formula, space group, system, functional, remark, result
Zr-Fe-Ga compound ZrFe5Ga3, P6_3/m, (10-10)-oriented surface, ML-r2SCAN, -, WF 4.36 eV
magnesium oxide (MgO2), P-3m1, "O vacancy (V_O) diffusion, ion charge: -2, path: the easiest", ML-HSE06 on a learned potential's paths, -, diffusion barrier 1.24 eV
thallium erbium telluride (TlErTe2), C2, -, ML-r2SCAN and r2SCAN+rVV10, -, low-frequency dielectric constant 21.3
KGaF6, R-3, -, "ML-HSE06 with spin-orbit coupling where it matters, over all directions", -, electron effective mass m* 8.3 mₑ
La2Zr2O7 pyrochlore, -, "Zr–La antisite pair, charge: 0", ML-r2SCAN, -, close anti-site pair energy 1.90 eV
Si(001) with an YSb overlayer, -, -, ML-r2SCAN, -, areal energy density of the interface 1.01 J m⁻²
BaHgGeSe4, Ama2, Pr_Ba, "an ML model of the study of a defect (r2SCAN, against HSE06's band edges)", further charges may be stable, mid-gap defect formation energy in the most favourable chemical-potential limit 0.32 eV
elpasolite Cs2NaErCl6, -, Ni_Na, ML-r2SCAN+rVV10 with HSE06 band edges, further charges may be stable; 4f levels left out, acceptor level (-/0) above Ev 5.33 eV
Zr7Pd8Sn4Sb4, I-4m2, -, ML-HSE06, -, estimated Eg 0.71 eV
Al5Ga6Sn6Ge5, P63/mmc, -, ML-r2SCAN, -, formation energy 0.02 eV per atom
bismuth indium telluride (BiInTe), P2_13, (201)-oriented surface, ML-r2SCAN+rVV10, -, WF 4.40 eV
W3Y/amorphous HfSiO4 interface, -, -, ML-r2SCAN, a learned potential made the glass; this method failed a lab check, WF_eff 3.75 eV
"MgSe0.5625S0.4375/Cd0.125Mg0.875S0.625Se0.375 heterojunction, strained to GaSb (001)", -, -, ML-HSE06+SOC, this method failed a lab check, electron barrier from MgS0.4375Se0.5625 into Cd0.125Mg0.875S0.625Se0.375 -0.20 eV
crystalline Y3ZrN4 on amorphous Al2O3, -, -, ML-r2SCAN, a learned potential made the glass, unrelaxed work of separation 2.02 J m⁻²
Mo2Te3 bilayer, -, -, ML-r2SCAN+rVV10, this method failed a lab check, interfacial work of separation 0.347 J m⁻²
Ca3TmVZn3Ag6, P-1, -, ML-r2SCAN, 4f levels left out, estimated Eg 0.00 eV
SrCaMgN2, C2/m, (20-1) surface, ML-r2SCAN, -, ionization potential 2.31 eV
amorphous W81N19, -, -, ML-r2SCAN, a learned potential made the glass, dens. 16.65 g/cm³
W5Si3 on 3C-SiC(110), -, -, ML-r2SCAN with HSE06 band edges, this method failed a lab check, n-type SBH 0.54 eV
"Ga0.8125In0.1875N/AlN heterojunction, strained to In0.1875Al0.8125N (0001)", -, -, ML-HSE06+SOC, this method failed a lab check, hole barrier from In0.1875Ga0.8125N into AlN 0.81 eV
Ba2CaSi2S7, R3m, -, ML-HSE06, -, estimated Eg 3.54 eV
AlN, F-43m, "P on N's site, in the growth that favours it most", ML-r2SCAN with HSE06 band edges, further charges may be stable, ΔHf (EF = E_VBM + Eg/2) 2.73 eV
Sr2Au3ZnGe4, P-4m2, -, ML-r2SCAN, -, plasma frequency 4.73 eV
SnOF, R-3m, temperature: 300 K, ML-r2SCAN, -, lattice thermal conductivity without isotope scattering 6.4 W m⁻¹ K⁻¹
amorphous As4Sb31Se65, -, -, ML-r2SCAN+rVV10, a learned potential made the glass, E 19.1 GPa
CoNiGe, Pnma, (010) surface, ML-r2SCAN, -, r2SCAN-calculated chlorine adsorption energy ΔE_Cl -1.30 eV
CuCo6(PO4)4(OH)8·4H2O, P-1, -, ML-r2SCAN, -, formation energy -1.50 eV per atom
amorphous (Ta2O5)0.75(La2O3)0.18(Al2O3)0.07, -, -, ML-r2SCAN, a learned potential made the glass, static dielectric constant ε0 18.6
manganese tin selenide (MnSn2Se4), R-3m, -, ML-r2SCAN+rVV10, -, incompressibility 38.5 GPa
Ba2SrTeO6, C2/m, -, ML-r2SCAN+U, -, electron effective mass m* 0.48 mₑ
Mn4As2O9, P2_1/c, As_Mn, ML-r2SCAN with HSE06 band edges, further charges may be stable, acceptor level (-/0) above Ev 2.37 eV
Pm2Er7Mg10Ga7Hg3, Cm, -, ML-r2SCAN, -, plasma frequency 2.15 eV